Values estimated by a neural network for real and hypothetical materials (not calculations)

formula	symmetry	functional	ionic permittivity
AuAlCr4Te8	F-43m	ML-r²SCAN and HSE06	1.99